Surrogate-model predictions

crystal; case; functional; binding energy (positive means attraction) for Zr_Si (q = 0) + H_i (q = +1) → (Zr_Si-H_i) (q = +1) [eV]
4H-SiC; (Zr_Si–H_i) defect complex; ML-estimated DFT-HSE06; 0.92